Estimates for ideal, clean interfaces

ML-r2SCAN+rVV10 gives trigonal erbium oxyselenide (0001) covered by cubic silver oxide (100) a work per unit area to separate the interface into two free surfaces of 1.05 J m-2.
ML-r2SCAN+rVV10 gives Pnma Co2Si(001) on Fm-3m Rh(110) a work per unit area to separate the interface into two free surfaces of 5.33 J m-2.
ML-r2SCAN+rVV10 predicts that tetragonal Nb<sub>5</sub>Se<sub>4</sub>(100) covered by tetragonal pentavanadium trisilicide (100) has a work per unit area to separate the interface into two free surfaces of 1.86 J m-2.
ML-r2SCAN+rVV10 gives Fd-3m NdMg2(111) on Fm-3m K2Se(111) (remark: this method failed a lab check: work of separation) a work per unit area to separate the interface into two free surfaces of 0.49 J m-2.
ML-r2SCAN+rVV10 gives P63/mmc InGaO3(0001) on Fm-3m CaS(100) a work per unit area to separate the interface into two free surfaces of 0.7 J m-2.
ML-r2SCAN+rVV10 predicts that P-6m2 TaN(11-20) on I-42d CuGaTe2(103) (remark: this method failed a lab check: work of separation) has a work per unit area to separate the interface into two free surfaces of 1.9 J m-2.
ML-r2SCAN+rVV10 predicts that R-3m YOF(0001) on P-3m1 Er2O2Se(01-11) has a work per unit area to separate the interface into two free surfaces of 0.62 J m-2.
ML-r2SCAN+rVV10 gives cubic cesium lead bromide (100) covered by tetragonal PaAs<sub>2</sub>(001) (remark: this method failed a lab check: work of separation) a work per unit area to separate the interface into two free surfaces of 0.92 J m-2.
ML-r2SCAN+rVV10 predicts that tetragonal VNi<sub>3</sub>(112) covered by cubic titanium nitride (100) has a work per unit area to separate the interface into two free surfaces of 2.63 J m-2.
ML-r2SCAN+rVV10 gives CsCl-type LiTl(100) covered by cubic MgPd(110) a work per unit area to separate the interface into two free surfaces of 1.58 J m-2.
ML-r2SCAN+rVV10 gives monoclinic Nb<sub>6</sub>C<sub>5</sub>(021) covered by L12 NbIr<sub>3</sub>(100) a work per unit area to separate the interface into two free surfaces of 4.04 J m-2.
ML-r2SCAN+rVV10 predicts that B<sub>27</sub>-TiB(001) covered by anti-ThCr2Si2-type Gd<sub>2</sub>BiO<sub>2</sub>(001) has a work per unit area to separate the interface into two free surfaces of 2.9 J m-2.